ML-r2SCAN gives CaZn2 (100) (Fd-3m) an electron work function of 2.99 eV.